MgC₁₂N₂H₁₀Br₂ (space group #2), (11̄1) slab, from the bulk band edges / ML-r2SCAN+rVV10 / ionization energy 6.10 eV
SrGa₂GeN₄ (space group #121), Ge on the Ga site (Ge_Ga) / ML-HSE06 (remark: further charges may be stable) / transition level above valence band (+1/0) 2.87 eV
HfZn (space group #221), (111) slab / ML-PBEsol / work function 4.04 eV
Nb(100)/1L h-BN junction / ML-r2SCAN+rVV10 with HSE06 band edges (remark: this method failed a lab check) / electron barrier 1.64 eV